Estimates for ideal, clean interfaces

We ran ML-predicted r²SCAN+rVV10 on tetragonal In(001)/tetragonal Gd2BiO2(001) and found that its work of separation is 1.73 J/m².

When cubic PdCu3(100)/tetragonal ZnGa2S4(100) is calculated with ML-predicted r²SCAN+rVV10 (remark: this method failed a lab check: work of separation), the work of separation is 1.46 J/m².

We ran ML-predicted r²SCAN+rVV10 on cubic BaNbO3(100)/orthorhombic CaNb2O4(100) (remark: this method failed a lab check: work of separation) and found that its work of separation is 1.65 J/m².

When W(110) (Im-3m)/tetragonal Dy2O2Te(101) is calculated with ML-predicted r²SCAN+rVV10 (remark: this method failed a lab check: work of separation), the work of separation is 1.7 J/m².

We ran ML-predicted r²SCAN+rVV10 on the W(110)/B-terminated MgB2(0001) interface (remark: this method has passed no lab check, and failed one on pairs that react) and found that its work of separation is 6.46 J/m².

When cubic CsH(100)/cubic MgO(100) is calculated with ML-predicted r²SCAN+rVV10, the work of separation is 0.28 J/m².

We ran ML-predicted r²SCAN+rVV10 on cubic HfRu(110)/hexagonal LiPd(10-10) and found that its work of separation is 3.76 J/m².

We ran ML-predicted r²SCAN+rVV10 on the Ir(001)/LiYF4(101) interface (remark: this method failed a lab check: a work of adhesion's change between two substrates) and found that its work of separation is 0.61 J/m².